Mg6MnS8 [Fm-3m, No. 225] by ML-r2SCAN -> bulk modulus K 70 GPa
Sc2Co3Ga [P63/mmc] by ML-r2SCAN -> bulk modulus K 126 GPa